{"formula": "Al₁₂O₁₉Sr", "sg": "No. 186", "xc": "ML-r2SCAN meta-GGA", "dE_g/dP [meV/GPa]": 35}
{"formula": "Cu₄SbSe₃Te₃", "sg": "No. 24", "xc": "ML-r²SCAN+rVV10", "small-sphere absorption in water over the 700–1350 nm range [μm²/μm³]": 11}